ML-r²SCAN predicts that Mo15MgAl4 [P4/mmm] has a resistivity times mean free path along worst axis of 28 ×10⁻¹⁶ Ω m².

ML-r2SCAN with spin–orbit coupling predicts that Be3Li2S4 [P4/m, tetragonal] has a valence spin splitting coefficient α of 0.000 eV Å.